Estimates for ideal, clean interfaces

Formula; Method; Remark; Work of separation [J/m²]
Al2SiO5(001)–Ir(111) interface; estimated r2SCAN+rVV10; this method failed a lab check: a work of adhesion's change between two substrates; 1.1
R-3m Bi3Se4(0001) on P213 RhSi(111); estimated r2SCAN+rVV10; -; 1.8
cubic KNiF3(100)/orthorhombic SrBi2Ta2O9(100); estimated r2SCAN+rVV10; -; 1.2
rock-salt ErAs(100)/rhombohedral CsICl2(12-32); estimated r2SCAN+rVV10; this method failed a lab check: work of separation; 0.6
rhombohedral SrSn2As2(0001)/hexagonal BN(0001); estimated r2SCAN+rVV10; this method failed a lab check: work of separation; 0.3
P6/mmm BaAg5(0001) on C2/m NiPS3(001); estimated r2SCAN+rVV10; this method failed a lab check: work of separation; 0.9
rhombohedral SrSn2As2(0001)/orthorhombic PtSi(101); estimated r2SCAN+rVV10; -; 1.4
orthorhombic Ca2SnO4(111)/tetragonal TlInSe2(211); estimated r2SCAN+rVV10; -; 0.9
Fd-3m La2Zr2O7(110) on P-43m Cu3VSe4(110); estimated r2SCAN+rVV10; -; 0.7
rutile RuO2(100)/hexagonal MoS2(0001); estimated r2SCAN+rVV10; this method failed a lab check: work of separation; 0.3
tetragonal InGaP2(100) [zincblende (110)]/cubic MgAl2O4(110); estimated r2SCAN+rVV10; -; 1.2
tetragonal CsN3(112)/hexagonal GaS(0001); estimated r2SCAN+rVV10; -; 0.2
Cmce Ga(100) on Fm-3m Pd(110); estimated r2SCAN+rVV10; -; 4.3
Si-terminated W5Si3(110)–CuZn(110) interface; estimated r2SCAN+rVV10; this method has passed no lab check, and failed one on pairs that react; 2.5
fcc Au(111)/rhombohedral TlSbTe2(0001); estimated r2SCAN+rVV10; this method failed a lab check: work of separation; 0.7
tetragonal W2B(211)/monoclinic HfO2(111); estimated r2SCAN+rVV10; this method failed a lab check: work of separation; 1.8
P6/mmm YSi2(10-10) on Fd-3m MgAl2O4(110); estimated r2SCAN+rVV10; this method failed a lab check: work of separation; 1
MoSi2-type TaNi2(110)/bcc Mo(111); estimated r2SCAN+rVV10; -; 5
tetragonal Ti2N(210)/hexagonal WC(10-10); estimated r2SCAN+rVV10; -; 5.3
L12 NbRh3(100)/L12 VIr3(111); estimated r2SCAN+rVV10; -; 5.4
Ba(110) on Zr-ended SrZrO3(010) (orthorhombic perovskite structure); estimated r2SCAN+rVV10; this method failed a lab check: a work of adhesion's change between two substrates; 1.3
trigonal BaMg2Sb2(0001)/rhombohedral UO2F2(0001); estimated r2SCAN+rVV10; -; 0.7
monoclinic Pt3Si(11-1)/tetragonal Sr4As2O(001); estimated r2SCAN+rVV10; this method failed a lab check: work of separation; 1.9
hexagonal Li3As(0001)/rhombohedral NaHoS2(0001); estimated r2SCAN+rVV10; -; 0.8
rhombohedral SnSb2Te4(0001)/hexagonal CaAgAs(10-10); estimated r2SCAN+rVV10; -; 0.8
Fm-3m PtIn2(111) on I4/mmm Gd2BiO2(101); estimated r2SCAN+rVV10; -; 1
NaCl-type ThGe(100)/tetragonal TiSb2(101); estimated r2SCAN+rVV10; -; 1.6
cubic Rb3AuO(110)/tetragonal TlInSe2(110); estimated r2SCAN+rVV10; -; 0.6
monoclinic Pt3Si(110)/cubic MgAu(111); estimated r2SCAN+rVV10; -; 2.6
Ni(001) on MgWO4(−111) (wolframite structure); estimated r2SCAN+rVV10; this method failed a lab check: a work of adhesion's change between two substrates; 1.3
rock-salt NdTe(100)/D03 LaMg3(111); estimated r2SCAN+rVV10; -; 1.1
tetragonal MoO2(100)/cubic V3Ge(100); estimated r2SCAN+rVV10; -; 3.4